# Surrogate-model predictions for possibly hypothetical materials (not first-principles results)

When Gd3Lu2CoSi3O15 (P1) is calculated with ML-DFT-r2SCAN, the electron effective mass mn* (density of states) is 18.9 m_0.